Predictions of a model fitted to DFT (not first-principles results)

| formula | space group | case | theory | remark | result |
|---|---|---|---|---|---|
| MoSi on an amorphous Al2O3 substrate | - | - | ML-DFT (r2SCAN) | a learned potential made the glass | work of adhesion W_ad for rigid separation 1.13 J m-2 |
| glassy zirconium gallium titanium oxide (Ga/(Zr+Ga+Ti) = 0.27, Ti/(Zr+Ga+Ti) = 0.26) | - | - | ML-r2SCAN+rVV10 | a learned potential made the glass | elastic modulus (E) 128 GPa |
| Cs2Na2SnSe4 | P2/c | neutral Se vacancy, Se-rich | ML-r2SCAN+rVV10 | - | formation energy 1.74 eV |
| NaInP2S7 | C2 | - | ML-DFT (r2SCAN) | - | electron band mass 1.48 m_e |
| Ag2F(10-10) with a VP(10-10) overlayer | - | - | ML-r2SCAN+rVV10 | this method failed a lab check | interface separation energy 1.81 J m-2 |
| amorphous Sb14Ge9Se67Te10 | - | - | ML-r2SCAN+rVV10 | a learned potential made the glass | elastic modulus (E) 16.2 GPa |
| amorphous Hf21W29P9Te41 | - | - | ML-r2SCAN+rVV10 | a learned potential made the glass | formation energy relative to the pure elements -0.25 eV per atom |
| glassy yttrium hafnium zirconium oxide (Hf/(Y+Hf+Zr) = 0.35, Zr/(Y+Hf+Zr) = 0.18) | - | - | ML-r2SCAN with HSE06's shift | a learned potential made the glass; this method failed a lab check | predicted Tauc bandgap E_g 5.36 eV |
| Sr2PdO3(001) with a ZnGeP2(110) overlayer | - | - | ML-r2SCAN+rVV10 | this method failed a lab check | interface separation energy 0.53 J m-2 |
| Th2HfTe6 | R-3 | - | ML-r2SCANh | - | ε_∞ 8.7 |
| CdAl2Te4 | I-4 | lithium substituting for cadmium (Li_Cd) | ML-r2SCAN+rVV10 with HSE06 band edges | further charges may be stable | (-/0) acceptor level above the valence band 0.25 eV |
| glassy Se-Te-P (27 at.% Te and 6 at.% P, balance Se) | - | - | ML-r2SCAN+rVV10 | a learned potential made the glass | elastic modulus (E) 14.7 GPa |
| Zr6SnSi2 | Immm | - | ML-DFT (r2SCAN) | - | formation energy from the elements -0.68 eV per atom |
| Ca5Y2O8 | C2/m | - | ML-DFT (r2SCAN) | - | predicted bandgap 4.24 eV |
| TiNbC | R-3m | - | ML-DFT (r2SCAN) | - | plasma frequency 3.38 eV |
| Nb8Ga2PbS17 | Pnnm | fluorine substituting for sulfur (F_S), in the growth that favours it most | ML-r2SCAN+rVV10 with HSE06 band edges | further charges may be stable | ΔH_f (E_F = E_VBM + E_g/2) 0.90 eV |